Surrogate-model predictions

Calculations on Fe in place of one Ga atom next to substitutional Ti on the Ga sublattice in α-GaN with ML-predicted HSE06 yield a binding energy in the neutral charge state of 0.82 eV.